Q: What does ML-r²SCAN+rVV10 give for double-layer VSiTe₃ (remark: this method failed a lab check)?
A: The work of adhesion (W_ad) is 0.290 J/m^2.